Estimated by a model fitted to DFT

* film of MnPt (001) (P4/mmm) on PaAs (100) (Fm-3m): ML-predicted r²SCAN+rVV10 work of separation 3.64 J/m²
* film of Ta3AlC2 (0001) (P63/mmc) on Pd7Se4 (110) (P21212): ML-predicted r²SCAN+rVV10 work of separation 3.96 J/m²